Estimated by a model fitted to DFT

Compound; Space group; Case; Method; Binding energy in the neutral charge state [eV]
h-BN; P63/mmc; Ti on B's site next to interstitial Mn; estimated HSE06; 2.12